Estimates, from a fitted model

Columns: ML-estimated Debye characteristic temperature [K]; ML-estimated volume per atom [Å³]; ML-estimated energy of formation [eV/atom]
O0.15Nb0.85As = 390 17.21 -0.83
BaBi2 = 140 36.5 -0.76
LiCu3Se4O12 = 310 13.21 -1.02
ordered MgSi0.25Ge0.75 = 370 20.2 -0.21
Ca2Cu2Co(SO)2 (I4/mmm) = 310 14.57 -1.64
KSn4 = 170 32.3 -0.20
ZrMn2Ni = 350 14.63 -0.30
CaY4Cr2Ge6O22 = 520 12.33 -2.71
ErMn2Bi2S2O4 = 250 16.49 -1.79
Ba(PtP2)2 = 260 20.1 -0.85
Ni6Co6C (Fd-3m) = 440 10.58 -0.01
Pd0.96Pt0.04 = 270 14.87 -0.02
MnCo1.35Fe0.65Si = 510 11.21 -0.41
KSn2Ag4 = 160 23.2 -0.13
As3CaNi5 = 350 14.32 -0.55
V1.13Se0.19Te1.81 = 190 23.5 -0.48
Ga8Se3 = 260 21.1 -0.34
HoMo2Si2C = 410 15.18 -0.54
Sr2Mg2CuAs2O2 (I4/mmm) = 320 18.02 -1.78
Tb3As6Pt20 = 220 16.67 -0.62
SiNi2Rh6 = 390 12.98 -0.25
Cs2Y2As2S7 = 200 28.1 -1.41
CeCoSi1.8Ge0.2 = 380 17.32 -0.76
Ag3Cl6O11P5 = 210 17.84 -1.64
Ti3Al0.6Ga0.4 = 470 16.70 -0.30
MnPb2 = 150 23.6 0.06
EuTlSn (Pnma) = 160 29.7 -0.55
HfTaTi = 170 19.43 -0.04
CaSc2Pt (Cmcm) = 240 23.3 -0.74
PdCd2 = 210 20.1 -0.35
GdNiHg4 = 160 20.9 -0.31
LuPd2 = 240 17.68 -0.87